Surrogate-model predictions for materials that may not exist (not first-principles results):

ordered AgGaSe$_{0.5}$S$_{1.5}$ (No. 5), interstitial H, growth conditions most conducive to defect formation by ML-r2SCAN with HSE06 band edges (remark: further charges may be stable) → defect formation enthalpy with the Fermi energy at midgap 1.36 eV
TlAgCd$_{2}$Se$_{4}$ (No. 82), Cd on the Ag site, growth conditions most conducive to defect formation by ML-r2SCAN+rVV10 with HSE06 band edges (remark: further charges may be stable) → defect formation enthalpy with the Fermi energy at midgap -0.25 eV
Ag$_{2}$SiP$_{2}$ (No. 122), Si on the Ag site, growth conditions most conducive to defect formation by ML-r2SCAN with HSE06 band edges (remark: further charges may be stable) → defect formation enthalpy with the Fermi energy at midgap 2.02 eV
InF3 (R-3c), Zr on In's site, in the growth that favours it most by ML-r2SCAN with HSE06 band edges (remark: further charges may be stable) → defect formation enthalpy with the Fermi energy at midgap -2.20 eV
Rb2ZnF4 (I4/mmm), interstitial H, in the growth that favours it most by ML-r2SCAN with HSE06 band edges (remark: further charges may be stable) → defect formation enthalpy with the Fermi energy at midgap 1.37 eV
cadmium tetraphosphide (CdP$_{4}$) (No. 14), O substituting for P, growth conditions most conducive to defect formation by ML-r2SCAN with HSE06 band edges (remark: further charges may be stable) → defect formation enthalpy with the Fermi energy at midgap 1.61 eV
Hg$_{2}$ZnSiTe$_{4}$ (No. 31), Si on the Zn site, growth conditions most conducive to defect formation by ML-r2SCAN with HSE06 band edges (remark: further charges may be stable) → defect formation enthalpy with the Fermi energy at midgap 1.11 eV
SrCu$_{2}$S$_{2}$ (No. 62), Si substituting for Cu, growth conditions most conducive to defect formation by ML-r2SCAN+rVV10 with HSE06 band edges (remark: further charges may be stable) → defect formation enthalpy with the Fermi energy at midgap 3.01 eV